# ML estimates for possibly hypothetical materials (not simulated directly)

- tin beryllium sulfide Sn₂BeS₃ (Cc), (221̄) face: ML-r2SCAN+rVV10 surface energy γ 0.41 J m⁻²
- amorphous 91.3In₂O₃·5.8GeO₂·2.9Al₂O₃: ML-r2SCAN+rVV10 (remark: a learned potential made the glass) modulus of elasticity in tension 109 GPa
- GaAs(110)/NbAl₃ interface: ML-r2SCAN interfacial energy 1.27 J m⁻²
- Ca₂Br₃F₁₃ (P1̄), (011̄) face: ML-r2SCAN surface energy γ 0.17 J m⁻²
- DyMgBSe₃ (Cmcm), (010) face, from the bulk band edges: ML-r2SCAN+rVV10 (remark: 4f levels left out) IP 5.34 eV
- AlGe₄C₄N (Cmc2₁), (010) face: ML-RPBE CO adsorption energy (RPBE) -0.97 eV
- Cu₃TaSe₂S₂ (Cmm2): ML-r2SCAN E_f -0.65 eV/atom
- amorphous 43.3La₂O₃·23.3Al₂O₃·33.3SiO₂: ML-r2SCAN (remark: a learned potential made the glass) formation energy -3.43 eV/atom
- PbSnO₃/YSc₀.₅Lu₀.₅O₃ interface on Ba₀.₅Sr₀.₅HfO₃(001): an ML model of a dielectric-dependent hybrid + SOC (remark: this method failed a lab check) VBO (PbSnO₃ − YSc₀.₅Lu₀.₅O₃) 0.24 eV
- Mn-Mo-Co compound MnMo₂Co (P4/mmm), (110) face: ML-RPBE OH adsorption energy (RPBE) -0.98 eV
- Mg-Ni-Rh compound MgNi₃Rh₂ (P6₂22): ML-PBEsol bulk resistivity at room temperature 21.2 μΩ·cm
- Zr-Co compound ZrCo₂ (I4/mmm): ML-r2SCAN bulk resistivity at room temperature 21.4 μΩ·cm